Values estimated by a neural network for possibly hypothetical materials (not first-principles results):

formula, method, remark, mean coordination number ⟨r⟩
a-FeGaB (atomic ratio Fe:Ga:B = 80:7:13), ML-DFT (r2SCAN), a learned potential made the glass, 12.3
amorphous Mo55Al19Ni16Zr10, ML-DFT (r2SCAN), a learned potential made the glass, 12.6
amorphous Si92C8 at 2.385 g/cm³, ML-r2SCAN+rVV10, a learned potential made the glass; the potential biases the coordination, 4.0
a-CoTaZr (atomic ratio Co:Ta:Zr = 56:24:20), ML-DFT (r2SCAN), a learned potential made the glass, 12.3
"non-crystalline ZrWB (atomic ratio Zr:W:B = 34:5:61, mass density 2.527 g cm⁻³)", ML-r2SCAN+rVV10, a learned potential made the glass; the potential biases the coordination, 7.1
a-NiAlCrB (atomic ratio Ni:Al:Cr:B = 74:11:5:10), ML-DFT (r2SCAN), a learned potential made the glass, 12.1
amorphous Co47B24Ta29, ML-DFT (r2SCAN), a learned potential made the glass, 11.8
non-crystalline GeSiSbSe (atomic ratio Ge:Si:Sb:Se = 21:28:20:31), ML-r2SCAN+rVV10, a learned potential made the glass, 3.2